Estimates, from a fitted model

# ML-estimated highest optical phonon frequency [cm-1]; ML-estimated formation enthalpy per atom [eV/atom]; ML-estimated Young modulus [GPa]; ML-estimated bulk modulus [GPa]
PdY2O4 is 625 -2.96 186 154
La3AlC is 340 -0.39 85 57
cubic B2Pb2O7 (Fd-3m) is 1214 -1.69 156 141
KAgGe2 is 322 -0.07 35.4 26.9
In4Sn3 is 146 -0.03 43.8 41.7
hexagonal NiTiN2 (P63/mmc) is 683 -0.92 320 197
Tm17.06Bi8.94S38 is 334 -1.58 82 62
Cs3HoCr3O12 is 978 -2.28 37.5 29.8
Hg0.9Cd0.1Te is 151 -0.20 37.5 43.6
Pd7S2 is 331 -0.17 108 142
Li6Ag5Bi3Pb4Br28 is 237 -0.97 21.0 22.7
Rb2AlTlF6 is 563 -3.14 49.9 38.7
FeCrO4 is 907 -1.72 109 70
Li4ZnP2 is 474 -0.70 67 37.9
BaSrMnRuO6 is 726 -2.32 157 132
Na7NbS6O24 is 1244 -1.93 45.4 29.7
Co2SeI2 is 300 -0.34 31.3 21.3
Nd2P7Ru12 is 457 -0.73 257 207
VSr5O6 is 460 -2.95 149 105
triclinic Zr0.8Hf6.2N8 (P-1) is 632 -1.89 386 245
KGe2As2 is 289 -0.30 45.2 30.0
Ni0.97Zn0.03O is 459 -1.26 228 191
Ba2Fe0.3Zn0.7Te0.91O6 is 738 -2.31 128 118
orthorhombic KSSnN (Pnma) is 686 -0.57 62 45.0